ML estimates for real and hypothetical materials

Na2SrSiS4 (I-42m) / ML-r2SCAN / h⁺ polaron eff. mass: 2.45 mₑ
Ra2CaO3 (P-3m1, no. 164) / ML-r2SCAN / h⁺ polaron eff. mass: 3.9 mₑ
Sr3Hf2ZrN6 (C2/m, no. 12) / ML-r2SCAN / h⁺ polaron eff. mass: 0.67 mₑ
Sr3P2Te2S4 (R-3m) / ML-r2SCAN+rVV10 and r2SCAN / h⁺ polaron eff. mass: 2.23 mₑ